Surrogate-model predictions

Rh (001) on a TaN-terminated TaN (0001) (ε-TaN structure) substrate by ML-predicted r2SCAN+rVV10 (remark: this method has passed no lab check, and failed one on pairs that react) -> work of separation 3.25 J/m²
C2/m Hf2Te(100) on I41/amd TiO2(101) by ML-predicted r2SCAN+rVV10 (remark: this method failed a lab check: work of separation) -> work of separation 1.77 J/m²
anti-ThCr2Si2-type Gd2BiO2 (103)/tetragonal WSi2 (001) interface by ML-predicted r2SCAN+rVV10 -> work of separation 1.72 J/m²
NaTl-type LiGa (100)/β′-TaRu (110) interface by ML-predicted r2SCAN+rVV10 -> work of separation 3.04 J/m²
P63/mmc Nb2AlC(0001) on Fd-3m NdMg2(111) by ML-predicted r2SCAN+rVV10 -> work of separation 3.06 J/m²
cubic Nb3Ge (111)/cubic MgAu (111) interface by ML-predicted r2SCAN+rVV10 -> work of separation 2.75 J/m²
P6/mmm BaAg5(11-21) on Pm-3m SmRh(110) by ML-predicted r2SCAN+rVV10 -> work of separation 1.93 J/m²
rock-salt PaAs (100)/orthorhombic CoB (210) interface by ML-predicted r2SCAN+rVV10 -> work of separation 2.71 J/m²
cubic LaNi2 (111)/cubic FeNi3 (110) interface by ML-predicted r2SCAN+rVV10 -> work of separation 3.1 J/m²
D022 NbGa3 (001)/orthorhombic Cu2SnTe3 (101) interface by ML-predicted r2SCAN+rVV10 -> work of separation 1.43 J/m²
A15 Nb3Te (110)/rhombohedral B6As (10-11) interface by ML-predicted r2SCAN+rVV10 (remark: this method failed a lab check: work of separation) -> work of separation 5.15 J/m²
A15 Nb3Te (110)/tetragonal CoSn2 (101) interface by ML-predicted r2SCAN+rVV10 -> work of separation 3.64 J/m²
monoclinic Pt3Si (11-1)/rhombohedral LiRhO2 (10-14) interface by ML-predicted r2SCAN+rVV10 (remark: this method failed a lab check: work of separation) -> work of separation 2.09 J/m²
P4/mmm Ba2Nb5O9(001) on P-4m2 AlInP2(001) [zincblende (100)] by ML-predicted r2SCAN+rVV10 (remark: this method failed a lab check: work of separation) -> work of separation 1.3 J/m²
Re (0001) on a BaO-terminated BaTiO3 (001) (cubic perovskite structure) substrate by ML-predicted r2SCAN+rVV10 (remark: this method failed a lab check: a work of adhesion's change between two substrates) -> work of separation 0.77 J/m²
Pnma HfSi(001) on Fm-3m CaF2(110) by ML-predicted r2SCAN+rVV10 (remark: this method failed a lab check: work of separation) -> work of separation 0.93 J/m²